Rough figures, taken from calculations and perturbed at random

[approximate HSE06] α-quartz silica, Sn_Si–Ge_Si complex: transition level above valence band (0/-1) = 5.78 eV